ML estimates for materials that may not exist (not simulated directly)

crystal, space group, functional, absorption of a small sphere in water (700 to 1350 nm) [μm²/μm³]
Sr8CuP2, C2/m, ML-r²SCAN, 13.5
VPd2Zn2, P21/m, ML-r²SCAN, 4.21
La2Ce30Ge4PRh18, P-31m, ML-r²SCAN, 4.83
Ta2MoC2, C2/m, ML-r²SCAN, 4.86